Machine-learning estimates, not calculations

Crystal, Symmetry, Case, Functional, Remark, Result
m-HfO2, -, Be_Hf–O_i pair, surrogate HSE06, shallow levels aren't counted, donor level (+/0) above Ev 1.02 eV
diamond cubic Si, Fd-3m, "interstitial Cl next to interstitial vanadium (V, which isn't a vacancy)", surrogate HSE06, shallow levels aren't counted, donor level (+/0) above Ev 0.73 eV
cassiterite (SnO2), -, Mg_Sn–Zn_Sn pair, ML-HSE06, shallow levels aren't counted, double acceptor level (-/2-) above Ev 1.53 eV
cubic Y2O3, Ia-3, Ag_Y–B_Y pair, ML-HSE06, shallow levels aren't counted, triple acceptor level (2-/3-) above Ev 5.52 eV
alpha-quartz SiO2, -, S_O–C_i pair, estimated HSE06, shallow levels aren't counted, acceptor level (0/-) above Ev 5.71 eV
ceria (CeO2), -, B_Ce–Ti_Ce pair, surrogate HSE06, shallow levels aren't counted, double donor level (2+/+) above Ev 0.73 eV
monoclinic ZrO2, P21/c, Te_O–Va_O pair, estimated HSE06, shallow levels aren't counted, acceptor level (0/-) above Ev 4.93 eV
beta-Si3N4, -, Sn_Si–Te_N pair, ML-predicted HSE06, shallow levels aren't counted, double acceptor level (-/2-) above Ev 5.65 eV
C, Fd-3m, Ag on C's site next to Ge on C's site, ML-HSE06, shallow levels aren't counted, double acceptor level (-/2-) above Ev 4.66 eV
wurtzite GaN, P63mc, Va_Ga–Cl_i pair, ML-estimated HSE06, shallow levels aren't counted, double acceptor level (-/2-) above Ev 1.98 eV
zinc-blende SiC, -, F_C–N_C pair, estimated HSE06, shallow levels aren't counted, double donor level (2+/+) above Ev 1.92 eV
MgO, Fm-3m, F on O's site next to interstitial K, surrogate HSE06, shallow levels aren't counted, transition level (2+/0) above Ev 6.18 eV
sapphire (Al2O3), -, Be_Al–Si_Al pair, surrogate HSE06, shallow levels aren't counted, double donor level (2+/+) above Ev 0.5 eV
cubic GaAs, -, Mo_Ga–H_i pair, ML-HSE06, shallow levels aren't counted, donor level (+/0) above Ev 0.71 eV
bixbyite In2O3, -, Be_In–Va_O pair, ML-HSE06, shallow levels aren't counted, double donor level (2+/+) above Ev 0.52 eV
2H-AlN, -, Nb_Al–Zr_Al pair, estimated HSE06, shallow levels aren't counted, double donor level (2+/+) above Ev 3.06 eV
zinc-blende GaP, -, Be_Ga–O_P pair, estimated HSE06, shallow levels aren't counted, transition level (0/2-) above Ev 1.87 eV
2H-WSe2, P63/mmc, B_W–K_i pair, ML-HSE06, shallow levels aren't counted, double acceptor level (-/2-) above Ev 0.76 eV
rutile GeO2, P42/mnm, Be_i–Co_i pair, ML-predicted HSE06, shallow levels aren't counted, transition level (4+/3+) above Ev 1.59 eV
rutile (TiO2), -, As_Ti–Si_Ti pair, ML-HSE06, shallow levels aren't counted, double donor level (2+/+) above Ev 0.32 eV
cubic Sc2O3, Ia-3, Al_Sc–S_O pair, ML-estimated HSE06, shallow levels aren't counted, transition level (2+/0) above Ev 2.05 eV
α-Ge, -, Te_Ge–Va_Ge pair, ML-predicted HSE06, shallow levels aren't counted, double acceptor level (-/2-) above Ev 0.43 eV
CuAu-I ordered In0.5Ga0.5As, P-4m2, "Al_Ga–Cu_Ga pair, chemically ordered alloy", estimated HSE06, shallow levels aren't counted, acceptor level (0/-) above Ev 0.05 eV
Si2N2O, Cmc21, S on N's site next to interstitial F, ML-estimated HSE06, shallow levels aren't counted, transition level (0/2-) above Ev 5.18 eV